Estimates, from a fitted model

For each compound: ML-estimated energy gap [eV]; ML-estimated formation enthalpy [eV per atom]; ML-estimated bulk modulus B [GPa]
Zr1.23Ta0.77N3.03O0.12: 1.80 -1.55 230
K0.95Rb0.05PbCl3: 3.56 -1.63 20
Pnma CdLaAgBr3: 2.82 -1.39 33
GeTeS: 1.58 -0.26 20
Cs0.4K1.6TeH6: 3.52 -0.31 11
P2_1/c Na1.4Ag0.6Te: 1.95 -0.81 25
Cs2CrPdSe6: 0.87 -0.74 18
Ga3Te2S: 1.74 -0.66 36